Machine-learning estimates, not calculations

Crystal; Theory; Remark; Work of separation [J/m²]
stannite Cu2CdGeTe4(001) covered by rock-salt TbAs(100); surrogate r2SCAN+rVV10; this method failed a lab check: work of separation; 0.7
hexagonal Ti3Se4(10-10) covered by hexagonal Tc(10-11); surrogate r2SCAN+rVV10; -; 2.2
orthorhombic LaYO3(001) covered by orthorhombic Ag2SeO4(011); surrogate r2SCAN+rVV10; -; 1.5
rhombohedral Ni3Se2(10-11) covered by cubic VN(100); surrogate r2SCAN+rVV10; -; 1.2
I4/mmm TiGa3(001) on F-43m CdSe(100); surrogate r2SCAN+rVV10; this method failed a lab check: work of separation; 1.6
Pnma Ni2Ge(101) on P312 SrGeTeO6(11-20); surrogate r2SCAN+rVV10; this method failed a lab check: work of separation; 1.7
tetragonal TaAs(001) covered by tetragonal CuMnAs(100); surrogate r2SCAN+rVV10; -; 3.5
δ-Ni2Si(101) covered by orthorhombic Co2Si(101); surrogate r2SCAN+rVV10; -; 5.6
Ga(010) on RuO2(100) (rutile structure); surrogate r2SCAN+rVV10; this method has passed no lab check, and failed one on pairs that react; 2.5
cubic BaMoO3(100) covered by cubic AcH2(110); surrogate r2SCAN+rVV10; -; 2.5
tetragonal YB4(001) covered by tetragonal Hf3Si2(100); surrogate r2SCAN+rVV10; -; 4.7
cubic PdCu3(100) covered by body-centered tetragonal In(110); surrogate r2SCAN+rVV10; -; 2.5
cubic SrO(100) covered by tetragonal Zr3Te(100); surrogate r2SCAN+rVV10; this method failed a lab check: work of separation; 1.1
Pm-3m BaSnO3(110) on Fd-3m ZnAl2O4(110); surrogate r2SCAN+rVV10; -; 3.1
spinel MgSc2S4(110) covered by cubic CsAu(110); surrogate r2SCAN+rVV10; -; 0.8
cubic LaP(100) covered by orthorhombic SrN6(001); surrogate r2SCAN+rVV10; -; 0.6
tetragonal K2PdCl4(201) covered by cubic Cs2TeCl6(110); surrogate r2SCAN+rVV10; -; 0.3
cubic CuI(100) covered by tetragonal TaP(001); surrogate r2SCAN+rVV10; this method failed a lab check: work of separation; 2
hexagonal WC(10-10) covered by cubic Mo3Ge(111); surrogate r2SCAN+rVV10; -; 4.5
triclinic HfZrO4(001) [baddeleyite (001)] covered by HfO2(010) (Pbca); surrogate r2SCAN+rVV10; -; 3.4
Im-3m Ta(110) on C2/m TaSb2(10-1); surrogate r2SCAN+rVV10; -; 2.5
tetragonal ThOS(001) covered by orthorhombic VB(010); surrogate r2SCAN+rVV10; this method failed a lab check: work of separation; 2
orthorhombic PbO(100) covered by tetragonal TaO2(100); surrogate r2SCAN+rVV10; this method failed a lab check: work of separation; 0.4
cubic ZrRu(100) covered by orthorhombic MoP2(010); surrogate r2SCAN+rVV10; -; 4
hexagonal Ti(0001) covered by cubic TmAu(100); surrogate r2SCAN+rVV10; -; 3.5
La(111)/VC(001) interface; surrogate r2SCAN+rVV10; this method has passed no lab check, and failed one on pairs that react; 2.5
orthorhombic Cr3C2(001) covered by rhombohedral Ni3Se2(01-12); surrogate r2SCAN+rVV10; -; 2.7
hexagonal PdTe(10-11) covered by fcc Al(110); surrogate r2SCAN+rVV10; -; 2.3
Pm-3m MgAu(110) on I41md TaP(103); surrogate r2SCAN+rVV10; -; 1.6
bcc W(110) covered by cubic FeRh(110); surrogate r2SCAN+rVV10; -; 4.8
Zr(0001)/baddeleyite-type ZrO2(111) interface; surrogate r2SCAN+rVV10; this method failed a lab check: a work of adhesion's change between two substrates; 2.3
trigonal GeO2(10-11) covered by cubic V3Ge(100); surrogate r2SCAN+rVV10; this method failed a lab check: work of separation; 2.9